# Estimates from a network trained on simulations (not first-principles results)

CaThAl$_2$Bi$_5$H$_5$ in P3 by ML-HSE06 → predicted E$_g$ 0.2 eV
Ba5NiTeO9 in R3c by ML-DD-r²SCANH with spin-orbit coupling → predicted E$_g$ 4.9 eV
Mg$_8$Ge$_7$PoF$_{48}$ in R-3 by ML-HSE06 → predicted E$_g$ 6.9 eV
La$_8$PdTa$_6$MoO$_{32}$ in P-1 by ML-GW (G0W0 from r²SCAN) → predicted E$_g$ 2.8 eV
Al$_3$RuO$_6$ in R-3c by ML-GW (G0W0 from HSE06) → predicted E$_g$ 2.9 eV
CoPd$_2$HfO$_6$ in C2/m by ML-HSE06 → predicted E$_g$ 0.8 eV
YZn$_2$AuO$_4$ in P-3m1 by ML-HSE06 → predicted E$_g$ 2.5 eV
Th3As4 in R-3m by ML-DD-r²SCANH with spin-orbit coupling → predicted E$_g$ 0.4 eV
Ag$_2$HgSiO$_4$ in C2 by ML-HSEsol → predicted E$_g$ 1.6 eV
Na4MgMnSnGeS8 in P1 by ML-HSE06 → predicted E$_g$ 3.0 eV
BaTa2O6 in P-31m by ML-HSE06 → predicted E$_g$ 6.0 eV
Rb2Ag2IrS4 in P42/mcm by ML-HSE06 → predicted E$_g$ 0.2 eV
SrAgCrTe$_3$ in P2$_1$/m by ML-HSE06 → predicted E$_g$ 0.4 eV
ThSr$_2$O$_6$ in P-3m1 by ML-HSE06 → predicted E$_g$ 4.2 eV
Sr$_2$U$_2$TaIn$_5$O$_{18}$ in P2 by ML-QSGW → predicted E$_g$ 5.4 eV
MnHgTe$_2$ in Pmma by ML-HSE06 → predicted E$_g$ 0.7 eV
HfCu4Ti2 in P42/mnm by ML-HSE06 → predicted E$_g$ 0.0 eV
Ba$_2$HfTe$_4$ in Pbam by ML-HSE06 → predicted E$_g$ 1.0 eV
AuGeS in Pca2$_1$ by ML-HSE06 → predicted E$_g$ 0.0 eV
CuU$_2$Ta$_2$N$_5$ in R-3m by ML-HSE06 → predicted E$_g$ 0.0 eV
NbI$_2$F$_2$ in Immm by ML-HSE06+D3 → predicted E$_g$ 2.2 eV
CaZnAg$_3$F$_{10}$ in P-1 by ML-HSE06 → predicted E$_g$ 2.6 eV
K$_3$Np$_3$HfS$_8$ in R-3m by ML-HSE06+D3 → predicted E$_g$ 1.1 eV
Sr$_2$Ni$_2$OSe$_2$F$_2$ in I4/mmm by ML-HSE06 → predicted E$_g$ 2.1 eV
ordered Sr$_{1.5}$Ca$_{0.5}$PaP$_3$ in P2$_1$ by ML-DD-RSH-CAM with spin-orbit coupling → predicted E$_g$ 1.4 eV
MgCdFe$_4$TeO$_{10}$ in P2$_1$2$_1$2$_1$ by ML-HSE06 → predicted E$_g$ 2.7 eV
RhAuBi$_4$ in C2/c by ML-HSE06 → predicted E$_g$ 0.0 eV
CoIn$_2$Se$_4$ in I-4 by ML-HSE06 → predicted E$_g$ 2.2 eV
Na6HgSe4 in P63mc by ML-DD-RSH-CAM with spin-orbit coupling → predicted E$_g$ 2.8 eV
Cs$_6$Ca$_2$Ga$_2$Ge$_3$F$_{27}$ in P3m1 by ML-HSE06 → predicted E$_g$ 0.1 eV
MgPtTeO$_6$ in P-31c by ML-HSE06 → predicted E$_g$ 3.9 eV
ordered Ba$_{0.75}$Sr$_{0.25}$CaFeN$_2$ in P-1 by ML-HSE06 → predicted E$_g$ 1.4 eV